Q: What does ML-r2SCAN with hybrid band edges give for Al$_{0.5}$Ga$_{0.5}$O$_{1.09}$N$_{0.27}$ on top of GaN (remark: a learned potential made the glass; this method failed a lab check)?
A: The conduction band offset (CBO, Al$_{0.5}$Ga$_{0.5}$O$_{1.09}$N$_{0.27}$ relative to GaN) is 1.09 eV.

Task: estimate the ML-r2SCAN with hybrid band edges result for Ta$_2$Ti$_2$O$_9$ on top of AlGaAs$_2$ (remark: a learned potential made the glass; this method failed a lab check).
Answer: conduction band offset (CBO, Ta$_2$Ti$_2$O$_9$ relative to AlGaAs$_2$) 0.13 eV

Q: What does ML-r2SCAN with hybrid band edges give for Sr$_{0.8}$Ti$_{0.2}$O$_{1.2}$ on top of 1L WSe$_2$ (remark: a learned potential made the glass; this method failed a lab check)?
A: The conduction band offset (CBO, Sr$_{0.8}$Ti$_{0.2}$O$_{1.2}$ relative to WSe$_2$) is 2.85 eV.

Q: What does ML-r2SCAN with hybrid band edges give for In$_{0.7}$Hf$_{0.3}$O$_{1.65}$ on top of InGaAs$_2$ (remark: a learned potential made the glass; this method failed a lab check)?
A: The conduction band offset (CBO, In$_{0.7}$Hf$_{0.3}$O$_{1.65}$ relative to InGaAs$_2$) is 0.38 eV.

Task: estimate the ML-r2SCAN with hybrid band edges result for Hf$_{0.9}$Al$_{0.1}$O$_{1.19}$N$_{0.51}$ on top of Si (remark: a learned potential made the glass; this method failed a lab check).
Answer: conduction band offset (CBO, Hf$_{0.9}$Al$_{0.1}$O$_{1.19}$N$_{0.51}$ relative to Si) 1.02 eV

Q: What does ML-r2SCAN with hybrid band edges give for amorphous Al0.8Sm0.2O1.5 on GaN (remark: a learned potential made the glass; this method failed a lab check; 4f levels left out)?
A: The conduction band offset (CBO, Al$_{0.8}$Sm$_{0.2}$O$_{1.5}$ relative to GaN) is 2.29 eV.

Q: What does ML-r2SCAN with hybrid band edges give for Ta$_{0.8}$Hf$_{0.2}$O$_{2.4}$ on top of 1L WSe$_2$ (remark: a learned potential made the glass; this method failed a lab check)?
A: The conduction band offset (CBO, Ta$_{0.8}$Hf$_{0.2}$O$_{2.4}$ relative to WSe$_2$) is 0.42 eV.

Q: What does ML-r2SCAN with hybrid band edges give for amorphous Si0.9Ga0.1O1.67N0.19 on GaN (remark: a learned potential made the glass; this method failed a lab check)?
A: The conduction band offset (CBO, Si$_{0.9}$Ga$_{0.1}$O$_{1.67}$N$_{0.19}$ relative to GaN) is 3.42 eV.

Q: What does ML-r2SCAN with hybrid band edges give for Nd$_{0.7}$Al$_{0.3}$O$_{1.5}$ on top of GaN (remark: a learned potential made the glass; this method failed a lab check; 4f levels left out)?
A: The conduction band offset (CBO, Nd$_{0.7}$Al$_{0.3}$O$_{1.5}$ relative to GaN) is 1.73 eV.

Task: estimate the ML-r2SCAN with hybrid band edges result for amorphous Hf0.7Lu0.3S1.35N0.34 on monolayer WSe2 (remark: a learned potential made the glass; this method failed a lab check).
Answer: conduction band offset (CBO, Hf$_{0.7}$Lu$_{0.3}$S$_{1.35}$N$_{0.34}$ relative to WSe$_2$) 0.84 eV

Task: estimate the ML-r2SCAN with hybrid band edges result for Zr$_{0.6}$Mg$_{0.4}$O$_{1.6}$ on top of 1L MoS$_2$ (remark: a learned potential made the glass; this method failed a lab check).
Answer: conduction band offset (CBO, Zr$_{0.6}$Mg$_{0.4}$O$_{1.6}$ relative to MoS$_2$) 2.65 eV

Q: What does ML-r2SCAN with hybrid band edges give for amorphous Sn0.9Ti0.1O1.22N0.52 on Ge (remark: a learned potential made the glass; this method failed a lab check)?
A: The conduction band offset (CBO, Sn$_{0.9}$Ti$_{0.1}$O$_{1.22}$N$_{0.52}$ relative to Ge) is 0.04 eV.